A fitted model's guesses for real and hypothetical materials

Calculations on the crystalline OsRu/Al2O3 interface with ML-r2SCAN meta-GGA (remark: a learned potential made the glass; this method failed a lab check) yield an EWF of 4.93 eV.

With ML-r2SCAN meta-GGA, we obtain for the LaTi/ZrO2 interface (remark: a learned potential made the glass; this method failed a lab check) an EWF of 3.58 eV.

Calculations on the Cd/Al2O3 interface, with 7 interfacial O atoms per nm² with ML-r2SCAN meta-GGA (remark: a learned potential made the glass; this method failed a lab check) yield an EWF of 5.14 eV.

With ML-r2SCAN meta-GGA, we obtain for the Sr3W/Al2O3 interface (remark: a learned potential made the glass; this method failed a lab check) an EWF of 3.28 eV.